Ru3Sc5 (P4/mmm) was studied in ML-r²SCAN, where its formation energy from the elements equals -0.54 eV/atom. glassy FeYB (atomic ratio Fe:Y:B = 51:34:15) was studied in ML-r²SCAN (remark: a learned potential made the glass), where its density equals 5.63 g/cm^3. The point defect $\mathrm{N_{S}}$ in ZnCu$_{2}$SiTeS$_{3}$ (Cm, no. 8) (defect formation energy minimized over growth conditions) was studied in ML-r2SCAN with HSE06 band edges (remark: further charges may be stable), where its formation energy for E$_{F}$ in the middle of the band gap equals 2.24 eV. Within ML-HSE06, strontium hexafluorophosphate (I$\bar{4}$2d, no. 122) is found to have an ε$_{inf}$ of 1.86. Within ML-HSE06, K35Ba3Zn21O9 (P4/mmm) is found to have an estimated bandgap energy of 0.00 eV. OsB2 on 6H-SiC(000-1) was studied in ML-r2SCAN with HSE06 band edges (remark: this method failed a lab check), where its Φ$_{Bn}$ equals 1.02 eV. Sm$_{4}$Ba$_{3}$O$_{9}$ (R3, no. 146) was studied in ML-r2SCAN0 (remark: without LO-TO splitting), where its highest phonon wavenumber at q = 0 (without LO–TO splitting) equals 659 cm^-1. Within ML-r2SCAN+rVV10, LaI$_{2}$ in bilayer form (remark: this method failed a lab check) is found to have a separation work of 0.211 J/m^2. Within ML-r²SCAN, the neutral point defect $\mathrm{v_{Hf}}$ in VHf$_{2}$YO$_{8}$ (I$\bar{4}$2m, no. 121) (Hf-rich) is found to have an E$_{f}$ of 15.84 eV. Within ML-r²SCAN, CuTi$_{2}$ScCa$_{3}$Se$_{5}$ (I2$_{1}$2$_{1}$2$_{1}$, no. 24) is found to have a κ$_{L}$ (avg., isotopically pure, 300 K, r2SCAN-BTE) of 3.19 W m-1 K-1. Within ML-r2SCAN+rVV10, the (101) facet of BaS$_{8}$ (C2/c, no. 15) (from the bulk band edges) is found to have a valence band maximum below the vacuum level of 5.41 eV. a Ca$_{2}$N contact to single-layer SnSe was studied in ML-r2SCAN+rVV10 with HSE06 band edges (remark: this method failed a lab check), where its Φ$_{Bn}$ equals 0.65 eV.